Surrogate-model predictions

With ML-predicted r2SCAN+rVV10, we obtain for α-Al(111) deposited on cubic LuPd(100) a work of separation of 2.85 J/m².
With ML-predicted r2SCAN+rVV10, we obtain for α-W(110) deposited on orthorhombic antiperovskite Ca₃AsN(110) (remark: this method failed a lab check: work of separation) a work of separation of 1.57 J/m².
With ML-predicted r2SCAN+rVV10, we obtain for CsCl-type TiTc(111) deposited on cubic Si(100) (remark: this method failed a lab check: work of separation) a work of separation of 4.89 J/m².
With ML-predicted r2SCAN+rVV10, we obtain for an Al(001) coating on SiO₂(111) (α-cristobalite structure) (remark: this method failed a lab check: a work of adhesion's change between two substrates) a work of separation of 0.74 J/m².
Calculations on tetragonal Bi₂O₂Te(101) deposited on orthorhombic MgTi₂O₅(001) with ML-predicted r2SCAN+rVV10 yield a work of separation of 0.57 J/m².
With ML-predicted r2SCAN+rVV10, we obtain for α-Al(100) deposited on tetragonal MgSiAs₂(110) (remark: this method failed a lab check: work of separation) a work of separation of 1.08 J/m².
With ML-predicted r2SCAN+rVV10, we obtain for Fm-3m HfN(100) on I-42d CuPN2(101) (remark: this method failed a lab check: work of separation) a work of separation of 2.69 J/m².
Calculations on Cmcm CrB(111) on Fm-3m K2PtCl6(110) with ML-predicted r2SCAN+rVV10 (remark: this method failed a lab check: work of separation) yield a work of separation of 0.62 J/m².